Estimates, from a fitted model

For each compound: ML-estimated band gap energy [electron-volts]; ML-estimated Debye temperature [K]; ML-estimated polycrystalline Young's modulus [GPa]; ML-estimated enthalpy of formation from the elements [eV/at.]
Mg0.23Zn0.69Ga2O4 (Fd-3m) = 4.7 559 223 -2.3
Gd₂Ti₂Se₀.₀₁S₁.₉₉O₅ = 1.8 402 158 -3.2
EuNa₂SiTe₄ = 1.7 156 28.6 -1.0
Ag₉Y₃Rb₄Te₁₁ = 1.5 143 30.8 -0.8
InSmSr₃Se₆ = 2.3 219 61 -1.9
SiSmAuSe₃ = 1.8 189 53 -1.0
MgC0.75Li0.25O3 = 6.7 663 136 -2.3
PdNa₂O₂ = 1.7 373 85 -1.3